These calculated values have been blurred a little, so none is exact.

Q: What is the approximate r2SCAN grain boundary segregation free energy for Mn in Ti at 400 K? A: about -0.01 eV.
Next is Cmcm Hf3AlN(001) on top of R-3m CdCl2(0001) (remark: this method failed a lab check: a barrier's change between two metals on one substrate), where approximate r²SCAN+rVV10 with HSE06 band edges puts the φBn at 1.71 eV.
For I4_1/amd YPO4(100) covered by Imma MgB7(011), approximate r²SCAN+rVV10 gives the work per unit area to separate the interface into two free surfaces as about 1.34 J m-2.
Based on approximate PBE0, the pairing energy (energy cost of separating the pair) for Hf_Si× + O_i′′ ⇌ (Hf_Si-O_i)′′ for Hf on Si's site next to interstitial O in beta-Si3N4 (P63/m) (remark: the host may rearrange around O_i(-2)) is estimated at about 1.21 eV.
[approximate r²SCAN (VASP, unrelaxed, k points: 2)] The electron Schottky barrier shift ΔφBn for Ga for Si in plane 2 (site 2, with 4 Si as neighbours) at a contact of amorphous Ti0.33Si0.67 on Si, sample 4 is about 0.70 eV.
For a system consisting of Be_Ga or Be_In at the In0.25Ga0.75N/GaN(0001) interface (2.85×10¹⁴ per cm²), the approximate HSE06 energy for Ga-site substitution in the GaN interior with respect to the main interfacial site is 0.23 eV.
Estimated lowest energy found relative to the nearest-neighbour configuration for defects 3.61 Å apart in charge state -1 for Sc on Si's site next to a vacancy of C in 4H-SiC (P63mc) (approximate r2SCAN): about 2.33 eV.
For the Σ3(111) GB in Mo with interstitial C at site 2 in a 2× supercell, we find the approximate r²SCAN (Ansatz, on a learned potential's structure, mesh ang: 32) average segregation energy per defect to be about -2.2 eV.
At the approximate r2SCAN level, the ΔEm for migration in the (0 0 1) plane for the silicon–vacancy pair moving on the gallium sublattice in gallium(III) nitride (GaN) (P6_3mc, wurtzite, doubly negative) is 3.65 eV.
Checked the approximate HSE06 (0/+1) thermodynamic transition level above the valence band edge for a v_O-Al_Ti pair in rutile (titania) (remark: sensitive to the host's soft mode) and got about 2.85 eV.
Density functional theory with approximate HSE06 puts the metastable (−2/−1) thermodynamic transition level above the valence band edge for a N_O-Al_Hf pair in monoclinic hafnium dioxide (P2_1/c) at about 2.45 eV.
Approximate HSE06 pairing energy (energy cost of separating the pair) for neutral defects for Ca on Al's site next to O on N's site in wurtzite AlN (P63mc): about 5.54 eV.
Here the conduction-band offset (In0.875Ga0.125As0.6875P0.3125 minus InP) for the InP/In0.875Ga0.125As0.6875P0.3125 interface, coherently strained to (001)-oriented InP is given by approximate HSE06+SOC as about -0.31 eV.
Density functional theory with approximate r2SCAN puts the highest transition state energy for dopant hopping for the titanium–vacancy pair moving on the gallium sublattice in gallium(III) phosphide (GaP) (F-43m, zinc-blende, doubly negative) at about 0.58 eV.
Property: energy for Al-site substitution in the Al0.25Ga0.75As interior with respect to the main interfacial site; system: Si_Al or Si_Ga at the Al0.25Ga0.75As/GaAs(001) interface (1.56×10¹⁴ per cm²); approximate r2SCAN value: 0.03 eV.
